Predictions of a model fitted to DFT for materials that may not exist (not first-principles results).

With ML-r2SCAN, we obtain for HfPt6Ni5 (Cmmm) a states at Fermi level of 0.8 per eV per atom.